Estimated by a model fitted to DFT

[surrogate HSE06] molybdenite (molybdenum disulphide) (space group P6₃/mmc, No. 194), Mg_Mo-Va_Mo: association energy (n-type limit, E_F = E_c, energy released on pairing) = -0.34 eV
[estimated HSE06] HfZrO4 (space group Pc), B on Hf's site next to P on Zr's site, an ordered alloy: association energy ((B_Hf–P_Zr)′′′′ from B_Hf′ + P_Zr′′′, energy released on pairing) = 0.41 eV
[ML-HSE06] monoclinic hafnia (space group P2₁/c, No. 14), Ca_Hf-P_Hf: association energy ((Ca_Hf–P_Hf)′′′ from Ca_Hf′′ + P_Hf′, energy released on pairing) = 0.1 eV
[ML-predicted HSE06] wurtzite zinc oxide, Se_O-Znᵢ: association energy (p-type limit, E_F = E_v, energy released on pairing) = -0.1 eV